Estimates, from a fitted model

# ML-estimated H_V [HV]; ML-estimated fusion temperature [K]; ML-estimated average volume per atom [Å³ per atom]; ML-estimated Debye temperature θ_D [K]; ML-estimated formation enthalpy [eV/at.]
YCl1.1Br0.8: 183, 1035, 27.8, 201, -2.16
Mn3Er: 496, 1532, 16.56, 310, -0.13
FeGdCu2: 354, 1116, 16.51, 253, -0.10
WMoVTa: 533, 2535, 15.74, 317, -0.10
Bi2Mg2Hf: 179, 1198, 25.6, 189, -0.37
Zn2P6S11: 133, 677, 22.6, 219, -0.36
Ti0.17V0.83C: 3571, 2874, 9.42, 937, -0.61
Pd4Mn2Sc2B: 548, 1539, 14.88, 298, -0.70
Co7B3: 1179, 1518, 8.99, 545, -0.23
SnCoV: 606, 1499, 16.19, 398, -0.21
CoSbSe: 889, 1305, 18.25, 371, -0.37
Zr0.29Cr0.71B2: 2412, 2688, 8.46, 914, -0.59
Ag3Se2: 45.7, 963, 21.6, 161, -0.11
Mn2InNa9S8: 148, 1143, 22.8, 280, -1.24
Fe0.6Mn0.4Pt: 371, 1741, 14.12, 303, -0.35
Fe2Au: 292, 1428, 13.89, 272, 0.08